| Compound | Symmetry | System | Functional | Remark | Result |
|---|---|---|---|---|---|
| film of cubic KBr(100) on cubic Sc4C3(110) | - | - | ML-r²SCAN+rVV10 | this method failed a lab check | work of separation 0.61 J m⁻² |
| rhombohedral Ba3Nb2O8(01-12) deposited on orthorhombic Ca2SiO4(110) | - | - | ML-r²SCAN+rVV10 with HSE06 band edges | - | valence-band edge of Ba3Nb2O8 above that of Ca2SiO4 -0.36 eV |
| (115)-oriented LiMnHg2 surface | P4/mmm | - | ML-r²SCAN | - | surface energy σ 0.69 J m⁻² |
| (10-10)-oriented Nb4SiC3 MAX phase surface | - | - | ML-r²SCAN | - | r2SCAN Ead(CO) -1.53 eV |
| SrAu2ZnGe | Imm2 | - | ML-r²SCAN | - | Drude plasma energy ħΩ_p 5.08 eV |
| Zn3SiAsPBr4 | P-4m2 | - | ML-r²SCAN+rVV10 | - | effective mass (holes) 0.63 m₀ |
| amorphous hafnium aluminum lanthanum oxide (Hf0.42Al0.38La0.2O1.71) | - | - | ML-r²SCAN with HSE06's shift | a learned potential made the glass; this method failed a lab check | predicted Tauc bandgap Eg 5.75 eV |
| orthorhombic Rb2PtS2(001) deposited on trigonal Si3N4(10-10) | - | - | ML-r²SCAN+rVV10 with HSE06 band edges | - | valence-band edge of Rb2PtS2 above that of Si3N4 0.83 eV |
| HgGa4As4Se | R3m | N on Se's site | ML-HSE06 | further charges may be stable | (0/−1) CTL above the VBM 0.00 eV |
| C | P63/mmc | dilute Ge solute | ML-r²SCAN+rVV10 | - | impurity solution energy relative to its pure element 6.00 eV |
| MgWF6 | R-3 | - | ML-r²SCAN | - | optical dielectric constant 2.24 |
| Mo3WS8O32 | P-1 | - | ML-HSE06 | - | predicted band gap Eg 1.61 eV |